Approximate values: calculated results with some random noise added.

The approximate r2SCAN prediction for the segregation energy per defect of a Σ3(111) grain boundary in Cu, second form, with C for its roomy atom and its tight atom taken out, in a 5-fold cell is about -0.22 eV.
In this work, the segregation energy per defect for a Σ13(320) grain boundary in Cu with S in hole 1 and S for its roomy atom at the approximate r2SCAN (Ansatz, on a learned potential's structure, mesh ang: 32) level is -0.75 eV.
Approximate r2SCAN predicts the segregation energy per defect for the iridium Σ5(210) boundary with an interstitial sulfur impurity at site #1 to be about -1.8 eV.
For a (20-21) grain boundary in Ru with O at interstitial site 1, C at interstitial site 3 and substitutional F at the expanded site, the segregation energy per defect expected from approximate r2SCAN (Ansatz, relaxing) is -2.03 eV.
Within the approximate LDA (Quantum ESPRESSO, on a learned potential's structure, mesh ang: 48) approximation, the segregation energy per defect for the Cu Σ11(113) grain boundary with O at interstitial site 1 takes the value about -0.49 eV.
The predicted segregation energy per defect for the Cu Σ17(410) GB with S substituting for Cu at the small-volume site, using approximate r2SCAN (Ansatz, relaxing), is -0.59 eV.
For reference, the approximate r2SCAN segregation energy per defect for a Σ13(320) grain boundary in Mo with S in hole 1 and C in hole 2 is about -2.68 eV.
For a system consisting of a Σ11(113) grain boundary in Ir with Cl in hole 1, the approximate LDA (Quantum ESPRESSO, on a learned potential's structure) segregation energy per defect is -2.04 eV.
For a (10-11) GB in Ru interstitially doped with C at positions 1 and 3, the segregation energy per defect expected from approximate HSE06 (VASP, on a learned potential's structure, coarse mesh) is about -0.54 eV.
The approximate r2SCAN (Ansatz, on a learned potential's structure, coarse mesh) value of the segregation energy per defect for a (10-13) grain boundary in Ru with C in hole 1 and S for its roomy atom is about -0.8 eV.
We report the approximate HSE06 (Ansatz, on a learned potential's structure, coarse mesh) segregation energy per defect for the Cu Σ11(113) grain boundary with S at interstitial site 2 and O substituted at the tight site (2-fold supercell) as about -0.24 eV.
